Predictions of a model fitted to DFT (not simulated directly)

NaZr4(CN2)2N4 (P-6m2), Na and Zr on each other's sites, charge: 0 by ML-r2SCAN → energy required to interchange two atoms on nearby lattice sites 1.40 eV
C₈O₈Pd₅ (Pmma), (C_Pd + Pd_C) defect complex, charge: 0 by ML-r2SCAN → energy required to interchange two atoms on nearby lattice sites 3.91 eV
Nb₂O₉Sr₄ (P6₃/m), (Nb_Sr + Sr_Nb) defect complex, charge: 0 by ML-r2SCAN → energy required to interchange two atoms on nearby lattice sites 3.65 eV
Hf15PbGe16 (Cm), Pb and Hf on each other's sites, charge: 0 by ML-r2SCAN → energy required to interchange two atoms on nearby lattice sites 2.29 eV
Ti5Ge2O12 (C2/m), Ti and Ge on each other's sites, charge: 0 by ML-r2SCAN → energy required to interchange two atoms on nearby lattice sites 0.69 eV
La₃NiS₇Zr (P6₃), (Ni_Zr + Zr_Ni) defect complex, charge: 0 by ML-r2SCAN → energy required to interchange two atoms on nearby lattice sites 1.51 eV
AgAlO₂ (R3̄m), (Ag_Al + Al_Ag) defect complex, charge: 0 by ML-r2SCAN → energy required to interchange two atoms on nearby lattice sites 7.73 eV
O₁₂Pb₄Ru₃Sn (I4mm), (Ru_Sn + Sn_Ru) defect complex, charge: 0 by ML-r2SCAN → energy required to interchange two atoms on nearby lattice sites 0.07 eV
ScRhAl (Imma), Al and Rh on each other's sites, charge: 0 by ML-r2SCAN → energy required to interchange two atoms on nearby lattice sites 1.09 eV
WGe2 (P6222), Ge and W on each other's sites, charge: 0 by ML-r2SCAN → energy required to interchange two atoms on nearby lattice sites 3.00 eV
Cr₂O₄Sn (Ima2), (Cr_Sn + Sn_Cr) defect complex, charge: 0 by ML-r²SCAN+U → energy required to interchange two atoms on nearby lattice sites 2.93 eV
CoTa₂Y (Cmcm), (Co_Ta + Ta_Co) defect complex, charge: 0 by ML-r2SCAN → energy required to interchange two atoms on nearby lattice sites 1.50 eV
Ag₂CuNi (I4cm), (Ag_Ni + Ni_Ag) defect complex, charge: 0 by ML-r2SCAN → energy required to interchange two atoms on nearby lattice sites -0.14 eV
ScZn₂Zr₆ (Immm), (Sc_Zr + Zr_Sc) defect complex, charge: 0 by ML-r2SCAN → energy required to interchange two atoms on nearby lattice sites -0.10 eV
MnRh (P4/mmm), (Rh_Mn + Mn_Rh) defect complex, charge: 0 by ML-r2SCAN → energy required to interchange two atoms on nearby lattice sites 1.03 eV
GaInMgS₄ (I4̄), (Ga_In + In_Ga) defect complex, charge: 0 by ML-r²SCAN+rVV10 → energy required to interchange two atoms on nearby lattice sites 0.14 eV
Cu₂Ga₃Zn₂ (Cmmm), (Ga_Zn + Zn_Ga) defect complex, charge: 0 by ML-r2SCAN → energy required to interchange two atoms on nearby lattice sites 0.09 eV
CuLaPd (Pnma), (Cu_Pd + Pd_Cu) defect complex, charge: 0 by ML-r2SCAN → energy required to interchange two atoms on nearby lattice sites 0.28 eV
Cu₄InSc (F4̄3m), (Cu_In + In_Cu) defect complex, charge: 0 by ML-r2SCAN → energy required to interchange two atoms on nearby lattice sites 1.27 eV
O₇Si₂W (C2), (W_Si + Si_W) defect complex, charge: 0 by ML-r2SCAN → energy required to interchange two atoms on nearby lattice sites 2.43 eV
GaZnZr₄ (P4/mcc), (Ga_Zr + Zr_Ga) defect complex, charge: 0 by ML-r2SCAN → energy required to interchange two atoms on nearby lattice sites 1.66 eV
CsErMgTe₃ (Cmcm), (Er_Mg + Mg_Er) defect complex, charge: 0 by ML-r2SCAN → energy required to interchange two atoms on nearby lattice sites 1.43 eV
Mn₃Zn₁₀ (P6₃/mmc), (Zn_Mn + Mn_Zn) defect complex, charge: 0 by ML-r2SCAN → energy required to interchange two atoms on nearby lattice sites 0.27 eV
NiZn2 (P63/mmc), Zn and Ni on each other's sites, charge: 0 by ML-r2SCAN → energy required to interchange two atoms on nearby lattice sites 0.61 eV